Learned estimates of DFT results for known or invented materials (not first-principles results).

Calculations on SnTa2O4 (tin tantalum oxide) [Pnnm] with ML-r2SCAN meta-GGA yield a K0 of 116 GPa.
With ML-r2SCAN meta-GGA, we obtain for ScAu on InAlP2(110) an areal energy density of the interface of -0.2 J/m^2.
Calculations on the (110) surface of La3ScS6 [Pnnm] with ML-r2SCAN+D4 yield an ionization energy of 5.4 eV.
Calculations on NaSr6Mg23 intermetallic [Fm-3m] with ML-r2SCAN meta-GGA yield a plasma frequency ωp of 3.0 eV.